Estimates from a network trained on simulations for known or invented materials (not calculations).

Formula & Symmetry & Theory & −Re(ε)/Im(ε) at a wavelength of 633 nm \\
\hline
Sr-Rh-Al compound Sr$_3$Rh$_2$Al$_4$ & No. 12 & ML-DFT-r2SCAN & 0.31 \\
Y4IrCd3 & Pmm2 & ML-DFT-r2SCAN & 0.32 \\